Estimates for ideal, clean interfaces

Crystal, Functional, Remark, Work of interfacial separation [J m-2]
P63/mmc Ta4AlC3(0001) on I4/mmm In(101), surrogate r²SCAN+rVV10, -, 3.09
film of Nb₃Sn(110) [Pm3̄n] on NdRhO₃(100) [Pnma], surrogate r²SCAN+rVV10, this method failed a lab check: work of separation, 5.05
film of Nb₂B₃(010) [Cmcm] on ZnAs(010) [Pbca], surrogate r²SCAN+rVV10, this method failed a lab check: work of separation, 2.45
film of Ir(100) [Fm3̄m] on TiO₂(100) [P4₂/mnm], surrogate r²SCAN+rVV10, this method failed a lab check: work of separation, 1.33